ML estimates for known or invented materials:

CsLiO (#166), O self-interstitial (O_i) | ML-HSE06 hybrid DFT (remark: further charges may be stable) | (0/-1) CTL above the VBM 2.00 eV
Lu2WO6 (#13), H interstitial (H_i) | ML-DD-RSH-CAM (remark: further charges may be stable) | (0/-1) CTL above the VBM 5.39 eV
PtSnSe (#29), P incorporated on the Se sublattice (PSe) | ML-HSE06 hybrid DFT (remark: further charges may be stable) | (0/-1) CTL above the VBM 0.03 eV
La2SiO3S2 (#87), Br incorporated on the O sublattice (BrO) | ML-r²SCAN with HSE06 band edges (remark: further charges may be stable) | (0/-1) CTL above the VBM 3.11 eV
Sc4BN5 (#40), Sc-on-N antisite defect (ScN) | ML-r²SCAN with HSE06 band edges (remark: further charges may be stable) | (0/-1) CTL above the VBM 1.48 eV
C4H8CdO6 (P21/c), K on H's site | ML-r²SCAN with HSE06 band edges (remark: further charges may be stable) | (0/-1) CTL above the VBM 5.21 eV
orthorhombic perovskite KCaF3, Li incorporated on the Ca sublattice (LiCa) | ML-r²SCAN with HSE06 band edges (remark: further charges may be stable) | (0/-1) CTL above the VBM 2.81 eV
PbMg15Zn8Se16S8 (#1), S monovacancy (VS) | ML-r²SCAN+rVV10 with HSE06 band edges (remark: further charges may be stable) | (0/-1) CTL above the VBM 2.42 eV
AgGa2AsSe2 (#119), Ni incorporated on the Ga sublattice (NiGa) | ML-HSE06 hybrid DFT (remark: further charges may be stable) | (0/-1) CTL above the VBM 0.10 eV
Mg2Si2AsP3 (#5), C incorporated on the P sublattice (CP) | ML-HSE06 hybrid DFT (remark: further charges may be stable) | (0/-1) CTL above the VBM 0.20 eV
Ba2SrCaSn2 (#74), Ta incorporated on the Sr sublattice (TaSr) | ML-r²SCAN with HSE06 band edges (remark: further charges may be stable) | (0/-1) CTL above the VBM 0.60 eV
KAuSe (#63), H interstitial (H_i) | ML-r²SCAN+rVV10 with HSE06 band edges (remark: further charges may be stable) | (0/-1) CTL above the VBM 1.40 eV
Sc3LaS6 (#146), S-on-La antisite defect (SLa) | ML-HSE06 hybrid DFT (remark: further charges may be stable) | (0/-1) CTL above the VBM 0.92 eV
Al2TeSe2 (#109), Te monovacancy (VTe) | ML-HSE06 hybrid DFT (remark: further charges may be stable) | (0/-1) CTL above the VBM 2.16 eV
Cu3SbSe3 (#62), Sn incorporated on the Sb sublattice (SnSb) | ML-HSE06 hybrid DFT (remark: further charges may be stable) | (0/-1) CTL above the VBM 0.04 eV
Sr2Si5N8 (#31), Li incorporated on the Sr sublattice (LiSr) | ML-r²SCAN with HSE06 band edges (remark: further charges may be stable) | (0/-1) CTL above the VBM 0.91 eV
AgFeS2 (#33), S monovacancy (VS) | ML-HSE06 hybrid DFT (remark: further charges may be stable) | (0/-1) CTL above the VBM 1.58 eV
Gd3NbO7 (#2), Ti incorporated on the Nb sublattice (TiNb) | ML-r²SCAN with HSE06 band edges (remark: further charges may be stable) | (0/-1) CTL above the VBM 0.89 eV
SrB2O4 (C2/m), interstitial O | ML-HSE06 hybrid DFT (remark: further charges may be stable) | (0/-1) CTL above the VBM 2.60 eV
AgBi2Se3Cl (P21/m), Sn on Bi's site | ML-HSE06 hybrid DFT (remark: further charges may be stable) | (0/-1) CTL above the VBM 0.31 eV
Ti2Pt2SnSi (#6), Al incorporated on the Si sublattice (AlSi) | ML-HSE06 hybrid DFT (remark: further charges may be stable) | (0/-1) CTL above the VBM 0.02 eV
Ag2CdSnSeS3 (#8), Al incorporated on the Sn sublattice (AlSn) | ML-r²SCAN+rVV10 with HSE06 band edges (remark: further charges may be stable) | (0/-1) CTL above the VBM 0.06 eV
GaAl3N4 (Pmn21), Mg on Ga's site | ML-HSE06 hybrid DFT (remark: further charges may be stable) | (0/-1) CTL above the VBM 0.64 eV
Ca5Ga2As6 (#55), Co incorporated on the As sublattice (CoAs) | ML-HSE06 hybrid DFT (remark: further charges may be stable) | (0/-1) CTL above the VBM 0.37 eV
SiSe2 (#72), Sn incorporated on the Si sublattice (SnSi) | ML-DD-RSH-CAM (remark: further charges may be stable) | (0/-1) CTL above the VBM 2.67 eV
BaAs2O6 (P-31m), As vacancy | ML-r²SCAN with HSE06 band edges (remark: further charges may be stable) | (0/-1) CTL above the VBM 2.76 eV
La2Ti2SiO9 (#12), Ta incorporated on the La sublattice (TaLa) | ML-DD-RSH-CAM (remark: further charges may be stable) | (0/-1) CTL above the VBM 5.34 eV
Rb16LiAg7As8 (#6), As monovacancy (VAs) | ML-HSE06 hybrid DFT (remark: further charges may be stable) | (0/-1) CTL above the VBM 1.80 eV
MgHf2O5 (#63), N incorporated on the O sublattice (NO) | ML-HSE06 hybrid DFT (remark: further charges may be stable) | (0/-1) CTL above the VBM 2.15 eV
Na2SrO2 (#139), O self-interstitial (O_i) | ML-HSE06 hybrid DFT (remark: further charges may be stable) | (0/-1) CTL above the VBM 2.30 eV
RbAgSe4 (#19), O incorporated on the Se sublattice (OSe) | ML-r²SCAN+rVV10 with HSE06 band edges (remark: further charges may be stable) | (0/-1) CTL above the VBM 1.46 eV
MgZrN2 (#141), Ni incorporated on the Zr sublattice (NiZr) | ML-HSE06 hybrid DFT (remark: further charges may be stable) | (0/-1) CTL above the VBM 0.31 eV